{"formula": "Ca4U4Si3P9", "sg": "P21/m", "xc": "ML-r²SCAN", "unscreened free-carrier plasma energy ħω_p [eV]": 1.35}
{"formula": "tetragonal Sn₄Ag₃Y₂Ge", "sg": "P4̄m2", "xc": "ML-r²SCAN", "αs (opaque sample) [%]": 35.6}